AuGa [#36]
functional: ML-r2SCAN
interband ε2 (1.25 eV): 46.8